Machine-learning estimates, not calculations

* ZnGaInO4 (space group P2/m), lithium–scandium defect pair (Li_Zn–Sc_In), ordered alloy phase: ML-HSE06 (remark: shallow levels aren't counted) ε(+/0) − E_v 0.24 eV
* ordered Hf0.5Zr0.5O2 (space group Pc), indium–scandium defect pair (In_Hf–Sc_Zr), ordered alloy phase: ML-predicted HSE06 (remark: shallow levels aren't counted) ε(2+/+) − E_v 0.4 eV